These calculated values have been blurred a little, so none is exact

With approximate HSE06, we obtain for carbon-vacancy-assisted migration of carbon-site boron in 4H-SiC (singly positive) a migration barrier (within the (0 0 1) plane) of 5.31 eV. With approximate r2SCAN, we obtain for Hf_{i} migration in bixbyite Sc2O3 (net charge +4) (remark: In r2SCAN another form that isn't compact lies up to 0.1 eV below the one that the barrier counts from) a migration barrier (in all three dimensions) of 3.14 eV. Calculations on C migration by the interstitial mechanism in NiSi2 in Fm-3m (fluorite-type) with approximate r2SCAN yield a migration barrier (in all three dimensions) of 0.57 eV. Calculations on lanthanum-vacancy-assisted migration of lanthanum-site iron in hexagonal La2O3 (triply negative, unpaired electrons: 5) with approximate r2SCAN yield a migration barrier (within the (0 0 1) plane) of 1.51 eV. Calculations on Fe_{i} migration in bulk 2H-WS2 (net charge 0, unpaired electrons: 2) with approximate r2SCAN yield a migration barrier (within the (0 0 1) plane) of 0.83 eV. Calculations on O_{i} migration in zincblende AlAs (doubly negative) with approximate HSE06 yield a migration barrier (in all three dimensions) of 2.6 eV. With approximate r2SCAN, we obtain for Cu migration by the interstitial mechanism in Ga2O3 in C2/m (β-phase, charge +1) a migration barrier (along [0 1 0]) of 0.04 eV. With approximate r2SCAN, we obtain for Pt migration by the interstitial mechanism in Al2O3 in R-3c (corundum, charge 0) (remark: r2SCAN's barrier changed by +0.32 eV from the smaller supercell to the larger, so it may not be converged in the cell's size) a migration barrier (in all three dimensions) of 1.42 eV. Calculations on Ru_{i} migration in diamond-cubic Si (net charge 0, unpaired electrons: 2) with approximate r2SCAN (remark: By the program's test, r2SCAN's top is a crossing of two electronic states, and not a smooth saddle) yield a migration barrier (in all three dimensions) of 1.09 eV. With approximate r2SCAN, we obtain for Br_{i} migration in bulk 2H-WSe2 (singly positive) a migration barrier (within the (0 0 1) plane) of 0.31 eV. With approximate r2SCAN, we obtain for Pt_{i} migration in ordered zincblende Si0.5Ge0.5 (net charge 0) a migration barrier (in all three dimensions) of 0.85 eV. Calculations on Ta_{i} migration in rhombohedral YOF (doubly positive, unpaired electrons: 1) with approximate r2SCAN (remark: In r2SCAN the search met a form with two or more host atoms on other elements' sites, 2.2 eV under the path's top) yield a migration barrier (within the (0 0 1) plane) of 3.98 eV. With approximate r2SCAN, we obtain for S_{i} migration in zircon-type ZrSiO4 (doubly negative) (remark: In r2SCAN a form with the displaced host atom further from the guest, or the host further rearranged, lies up to 0.7 eV below the lowest compact form) a migration barrier (along [0 0 1]) of 0.64 eV. Calculations on Ga_{i} migration in α-quartz GeO2 (singly positive) with approximate r2SCAN (remark: The lowest form's or the saddle's largest moves, in the smaller cell and then in HSE06, add up to over 0.8 Å, so HSE06's value is less sure) yield a migration barrier (along [0 0 1]) of 1.5 eV. With approximate r2SCAN, we obtain for Au migration by the interstitial mechanism in SiO2 in P3221 (α-quartz, charge +1) a migration barrier (along [0 0 1]) of 0.17 eV. With approximate HSE06, we obtain for N_{i} migration in zincblende InP (singly positive, unpaired electrons: 2) (remark: If the spin changes on the way, to 0 unpaired electrons, the barrier in r2SCAN could be as low as 1.08 eV; If the spin changes on the way, to 0 unpaired electrons, the barrier in HSE06 could be as low as 1.18 eV) a migration barrier (in all three dimensions) of 1.85 eV. With approximate r2SCAN, we obtain for Mo_{i} migration in rutile SnO2 (triply positive, unpaired electrons: 3) (remark: At the lowest form or the saddle a carrier is only weakly bound, and spreads over much of the supercell; If the spin changes on the way, to 1 unpaired electrons, the barrier in r2SCAN could be as low as 1.38 eV; If the spin changes on the way, to 1 unpaired electrons, the barrier in HSE06 could be as low as 1.51 eV) a migration barrier (along [1 0 0]) of 1.29 eV. Calculations on Br_{i} migration in bulk 2H-MoS2 (singly negative) with approximate HSE06 (remark: r2SCAN's barrier changed by -0.31 eV from the smaller supercell to the larger, so it may not be converged in the cell's size) yield a migration barrier (within the (0 0 1) plane) of 1.03 eV. With approximate HSE06, we obtain for zinc-vacancy-assisted migration of zinc-site scandium in zincblende ZnS (singly negative) a migration barrier (in all three dimensions) of 1.68 eV. With approximate r2SCAN, we obtain for zirconium-vacancy-assisted migration of zirconium-site silver in rocksalt ZrN a migration barrier (in all three dimensions) of 2.79 eV. Calculations on Si_{i} migration in zincblende BN (doubly positive) with approximate r2SCAN yield a migration barrier (in all three dimensions) of 4.37 eV. With approximate r2SCAN, we obtain for Pd_{i} migration in wurtzite BeO (doubly positive) a migration barrier (in all three dimensions) of 0.89 eV. Calculations on gold-vacancy-assisted migration of gold-site silicon in fcc Au with approximate r2SCAN yield a migration barrier (in all three dimensions) of 0.19 eV. Calculations on B_{i} migration in orthorhombic YF3 (triply positive) with approximate r2SCAN yield a migration barrier (along [0 1 0]) of 1.29 eV. With approximate r2SCAN, we obtain for cobalt-vacancy-assisted migration of cobalt-site palladium in hcp Co a migration barrier (in all three dimensions) of 1.04 eV.